Estimates from a network trained on simulations

When Zn3InHoO6 (R3m) is calculated with ML-DFT (r2SCAN), the electronic permittivity is 4.10. When Mn2NiO5 (P63/mmc, hexagonal) is calculated with ML-hybrid DFT (HSE06), the electronic permittivity is 6.25. When CaReF6 (R-3, rhombohedral) is calculated with ML-hybrid DFT (HSE06), the electronic permittivity is 2.09. We ran ML-r2SCANh on Sr5Nb2O10 (Cmc21, orthorhombic) and found that its electronic permittivity is 3.62. When Sr2VO3(AsO4) (Cm, monoclinic) is calculated with ML-hybrid DFT (HSE06), the electronic permittivity is 2.89. When Ga3AlSb4 (R3) is calculated with ML-hybrid DFT (HSE06), the electronic permittivity is 12.9. We ran ML-r2SCAN and HSE06 on Ba6CoN5 (P63/mcm) and found that its electronic permittivity is 6.32. When VBi4O9 (P2/c, monoclinic) is calculated with ML-hybrid DFT (HSE06), the electronic permittivity is 5.65. We ran ML-hybrid DFT (HSE06) on Cr(SHN)2 (P-1, triclinic) and found that its electronic permittivity is 5.57. When Rb2ZnSnS4 (I-4, tetragonal) is calculated with ML-r2SCAN and r2SCAN+rVV10, the electronic permittivity is 4.28. When TaVO5 (P4/n, tetragonal) is calculated with ML-DFT (r2SCAN), the electronic permittivity by r2SCAN is 4.92. We ran ML-r2SCAN+rVV10 and HSE06 on CsKCoSe2 (I-4m2) and found that its electronic permittivity is 4.32.